Estimates for ideal, clean interfaces

crystal; theory; remark; interface separation energy [J/m2]
BaMgF4(010)/AgScO2(0001) stack; ML-predicted r2SCAN+rVV10; -; 0.73
NdZn(110)/NbIr(101) stack; ML-predicted r2SCAN+rVV10; -; 3.11
LiPd(10-10)/Co2MnSi(110) stack; ML-predicted r2SCAN+rVV10; -; 3.77
MnIr(101)/Ti5Se4(110) stack; ML-predicted r2SCAN+rVV10; -; 2.02
Pm-3m NdB6(111) on P-3m1 Ta2C(01-11); ML-predicted r2SCAN+rVV10; -; 2.84
Im-3m Mo(110) on R-3m AgInO2(01-12); ML-predicted r2SCAN+rVV10; this method failed a lab check: work of separation; 2.37
HfSiS(001)/ThSe(100) stack; ML-predicted r2SCAN+rVV10; -; 0.93
ThP(100)/MgSe2(100) stack; ML-predicted r2SCAN+rVV10; this method failed a lab check: work of separation; 1.13
Im-3m Ta(110) on Pbca ZnAs(001); ML-predicted r2SCAN+rVV10; this method failed a lab check: work of separation; 2.68
TiAl(001)/monoclinic BiVO4(010) stack; ML-predicted r2SCAN+rVV10; this method failed a lab check: work of separation; 3.43
HfRu(111)/Pm(0001) stack; ML-predicted r2SCAN+rVV10; -; 3.49
Pnma Ni2Si(100) on Fd-3m LaRu2(110); ML-predicted r2SCAN+rVV10; -; 4.16
Pt(100)/BiI3(01-12) stack; ML-predicted r2SCAN+rVV10; this method failed a lab check: work of separation; 1.7
TlInSe2(100)/Ge(111) stack; ML-predicted r2SCAN+rVV10; -; 0.98
Ni2In3(10-10)/Hf(0001) stack; ML-predicted r2SCAN+rVV10; -; 3.71
P-3m1 Ta2C(0001) on Fm-3m TaN(100); ML-predicted r2SCAN+rVV10; -; 3.76
Pd(100)/hexagonal MoS2(0001) stack; ML-predicted r2SCAN+rVV10; this method failed a lab check: work of separation; 1.72
Zr3AlN(001)/Ir(110) stack; ML-predicted r2SCAN+rVV10; -; 5.49
HfTe5(021)/CsAgO(101) stack; ML-predicted r2SCAN+rVV10; this method failed a lab check: work of separation; 0.39
BaCu2Se2(001)/rhombohedral LaAlO3(11-20) stack; ML-predicted r2SCAN+rVV10; -; 1.03
PtS2(0001)/Mg2Ge(110) stack; ML-predicted r2SCAN+rVV10; -; 0.75
Zr3Te(110)/Ba3V2O8(01-12) stack; ML-predicted r2SCAN+rVV10; this method failed a lab check: work of separation; 1.56
Zn2SnO4(001) [spinel (100)]/SnF3(100) stack; ML-predicted r2SCAN+rVV10; -; 0.76
tetragonal YSi2(001)/NdCd(110) stack; ML-predicted r2SCAN+rVV10; -; 2
CuMnAs(100)/hexagonal Si3N4(0001) stack; ML-predicted r2SCAN+rVV10; this method failed a lab check: work of separation; 2.3
Pm-3m ZrRu(110) on Pm-3m SrTl(110); ML-predicted r2SCAN+rVV10; -; 2.16
InTe(110)/CuAlTe2(001) stack; ML-predicted r2SCAN+rVV10; this method failed a lab check: work of separation; 0.44
F-43m AlAs(100) on Fm-3m CaF2(110); ML-predicted r2SCAN+rVV10; -; 1.18
Fm-3m LaMg3(111) on Fd-3m TiW(111) [bcc (111)]; ML-predicted r2SCAN+rVV10; -; 2.94
CuAl(001)/Rb2O(110) stack; ML-predicted r2SCAN+rVV10; this method failed a lab check: work of separation; 1.33
InS(010)/GaGeTe(0001) stack; ML-predicted r2SCAN+rVV10; -; 0.24
Fm-3m TiN(100) on C2/m BaBiO3(111); ML-predicted r2SCAN+rVV10; this method failed a lab check: work of separation; 2.8